Formula, Symmetry, Theory, Bare conduction-electron plasma energy E_p [eV]
TiPt2, Cmcm, ML-r2SCAN, 3.8
Cu2SnZn6, P-3m1, ML-r2SCAN, 7.2
Ca2Ga4PdPt3, P-4m2, ML-r2SCAN, 4.4
Sc4Bi3, I-43d, ML-r2SCAN, 1.3
Au2CaPt, P4/mmm, ML-r2SCAN, 4.9
CsIn6Os6Pt3Rb2, Amm2, ML-r2SCAN, 2.4
CuLa2Pt3, Fmmm, ML-r2SCAN, 3.3
InPd2Sr2, Fdd2, ML-r2SCAN, 2.3
AuGa6Sr, P4/mmm, ML-r2SCAN, 5.4
Mn3TiWZr, P63mc, ML-r2SCAN, 2.3
Ba2Mo3Ni3PtSb4W6, I4/mmm, ML-r2SCAN, 2.6
ScHf2B2, Pm, ML-r2SCAN, 3.4
C2Nb4Pt, Cmcm, ML-r2SCAN, 3.3
CuGaIrTi, Pmmm, ML-r2SCAN, 4.7
Mn3Pd5, Cmmm, ML-r2SCAN, 4.4
CaIn5Zn2, I4/mmm, ML-r2SCAN, 6.9
NZn, P-6m2, ML-r2SCAN, 4.7
Al10Co2Cu2Ga4Sr3, P-4m2, ML-r2SCAN, 3.5
Fe2CoSi, I4/mmm, ML-r2SCAN, 5.7
Ca2IrC, I-42d, ML-r2SCAN, 4.0
Ba2Rh2Cu, Immm, ML-r2SCAN, 3.3
Pd5Ga2Al, P63/mmc, ML-r2SCAN, 4.8
Mg3Si8Sr8Zn, Imm2, ML-r2SCAN, 1.7
MnTi5, F-43m, ML-r2SCAN, 2.0